Formula	Symmetry	System	Functional	IP [eV]
LiAlW<sub>2</sub>Si<sub>3</sub>N<sub>8</sub>	No. 6	(310) facet	ML-r2SCAN	4.50
Ga(TeO<sub>3</sub>)(OH)	No. 11	(001) facet	ML-r²SCAN+D4	6.10
Au<sub>2</sub>HfO<sub>5</sub>	No. 43	(111) facet	ML-r2SCAN	6.53
alpha-TaO(PO<sub>4</sub>)	-	(001) facet	ML-r²SCAN+rVV10	9.32
SiCu2VS4	Ama2	(013) surface	ML-r2SCAN	5.14
åkermanite-type Ba<sub>2</sub>MnGe<sub>2</sub>O<sub>7</sub>	-	(001) facet	ML-r2SCAN	2.04
Zn9P16O25	C2/m	(100) surface	ML-r²SCAN+U	4.97
Zn2B2O5	Imm2	(010) surface	ML-r2SCAN	6.77
Cu<sub>2</sub>MoS<sub>4</sub>	No. 121	(001) facet	ML-r2SCAN	5.98
Ba<sub>4</sub>MoPt<sub>2</sub>O<sub>11</sub>	No. 2	(2-10) facet	ML-r²SCAN+rVV10	4.47
BSb	No. 186	(10-10) facet	ML-r2SCAN	4.58
K<sub>2</sub>SrCl<sub>4</sub>	No. 63	(011) facet	ML-r2SCAN	6.81
Ac6In3Bi2SbS12	P-1	(010) surface	ML-r²SCAN+rVV10	4.42
Sr<sub>2</sub>UTiSiN<sub>6</sub>	No. 13	(120) facet	ML-r2SCAN	3.60
ZrGa<sub>2</sub>C<sub>2</sub>N<sub>6</sub>	No. 12	(310) facet	ML-r²SCAN+rVV10	5.88
FePtInO5	P1	(001) surface	ML-r²SCAN+U	6.02